Approximate values from a learned model for known or invented materials (not simulated directly).

Formula & Symmetry & System & Functional & Remark & Result \\
\hline
C2 Cr3 & C2/m, #12 & (1 0 0) face & ML-DFT (LDA) & - & work function 4.78 eV \\
Au2 Mg3 Zr1 & Pmc21, #26 & (0 1 0) face & ML-DFT-r2SCAN & - & surface energy 1.06 J/m² \\
La1 Pd3 Sn2 & P6/mmm, #191 & - & ML-DFT-r2SCAN & - & shear modulus 36.3 GPa \\
As2 Cs3 La1 O8 & P-3m1, #164 & - & ML-r2SCANh & without LO-TO splitting & top optical phonon 909 cm⁻¹ \\
Ba1 Mg1 Sb2 Zn1 & P3m1, #156 & (10-11) face & ML-DFT-r2SCAN & - & surface energy 0.39 J/m² \\
Ge2 Mg1 Sc2 & P-3m1, #164 & (01-11) face & ML-DFT-r2SCAN & - & work function 3.76 eV \\
Na2 Sc1 Te4 Y1 & P-3m1, #164 & (10-12) face, from the bulk band edges & ML-DFT-HSE06 & - & ionization potential 4.98 eV \\
TiSi2(010) (C54 type) covered by CuZn(110) & - & - & ML-r2SCAN+rVV10 & this method failed a lab check & work of separation 2.68 J/m² \\
Ge45As14Se41 glass & - & - & ML-r2SCAN+rVV10 & a learned potential made the glass & density 4.78 g/cm³ \\
Al3 Ba2 Zn5 & P-4m2, #115 & - & ML-DFT-r2SCAN & - & estimated band gap 0.00 eV \\
DyYTa2O8 & Fmmm & - & ML-DFT-r2SCAN & - & hole mass 2.05 m_e \\
O2 Pd1 & R-3m, #166 & - & ML-DFT-HSE06 & - & estimated band gap 2.71 eV \\